Estimates, from a fitted model

Columns: ML-estimated lattice constant c [Å]; ML-estimated average volume per atom [Å³]
Ce$_2$InPd$_2$ (P4/mbm, No. 127), 3.742 24
P4/nmm CeHfGe, 8.79 24
Ca$_{0.68}$La$_{0.32}$Fe$_{0.702}$Pd$_{0.298}$As$_2$ (I4/mmm, No. 139), 12.11 20
CsCo$_{1.97}$Ni$_{0.03}$As$_2$ (I4/mmm, No. 139), 15.07 22
CoMn$_5$ (P6/mmm, No. 191), 4.266 12.5
Cu$_2$ZnSn$_{0.57}$Ge$_{0.43}$Se$_4$ (I$\bar{4}$, No. 82), 11.22 22
R-3c GdMg3GaS6, 15.88 21
P4/ncc Sr5O2N4, 8.49 18.2
P4322 K2H18SeO9, 6.36 10.0
Mn$_5$PIn$_2$ (I4/mcm, No. 140), 7.44 15.1
I4/mmm GdS12, 9.66 25
Nd$_2$LaO (P4/nmm, No. 129), 9.56 26
Li$_4$BeP$_2$ (R$\bar{3}$m, No. 166), 21.99 15.9
BaTi$_6$S$_8$ (R$\bar{3}$, No. 148), 12.81 18.5
HoCoAl$_4$Ge$_2$ (R$\bar{3}$m, No. 166), 26.41 18.0
GdYbV$_2$O$_8$ (I4$_1$/amd, No. 141), 6.13 13.5